According to ML-r2SCAN, ZnIn3Sr2 [P63/mmc] has a hydrostatic bulk modulus of 40 GPa.
According to ML-r2SCAN+rVV10, Pt3Ge(112) [I4/mcm] on an YPtSb(110) [F-43m] substrate has a shortest distance across the interface of 2.6 Å.